SrBe2P2 [P-3m1]; ML-r2SCAN and r2SCAN+rVV10; electronic part of the relative permittivity (εel): 8.6
Au2ZrOSe4 [Pm]; ML-HSE; electronic part of the relative permittivity (εel): 9.8
LiMg2AlTeSe2S [R-3m]; ML-r2SCAN and r2SCAN+rVV10; electronic part of the relative permittivity (εel): 5.20
C13H9NO5 [P-1]; ML-r²SCAN; optical dielectric constant calculated with r2SCAN: 3.15
CdI2 [R-3m]; ML-r2SCAN+U+rVV10 and HSE06; electronic part of the relative permittivity (εel): 4.73
HgBe4Te4 [P1]; ML-r²SCAN; optical dielectric constant calculated with r2SCAN: 8.2
In24Al7BiN32 [P1]; ML-r²SCAN; optical dielectric constant calculated with r2SCAN: 7.13
orthorhombic perovskite SmScO3; ML-r²SCAN; electronic part of the relative permittivity (εel): 4.46
KNaSi2O5 [P21]; ML-HSE; electronic part of the relative permittivity (εel): 2.28
K3TaO4 [P2/c]; ML-r2SCANh; electronic part of the relative permittivity (εel): 2.85
CaZnFeF6 [P42nm]; ML-r2SCAN+U and HSE06; electronic part of the relative permittivity (εel): 2.21
brownmillerite-type Ca2Fe2O5; ML-HSE06, on the structure from r2SCAN+U; electronic part of the relative permittivity (εel): 4.26